Predictions of a model fitted to DFT for known or invented materials (not first-principles results):

Calculations on C$_{17}$H$_{10}$BrTi$_{3}$O$_{2}$ [P$\bar{1}$] with ML-r2SCAN+rVV10 yield an electron effective mass of 6.7 m0.

Calculations on MoGd$_{2}$Ba$_{3}$O$_{9}$ [P$\bar{3}$m1] with ML-r2SCAN yield an electron effective mass of 1.16 m0.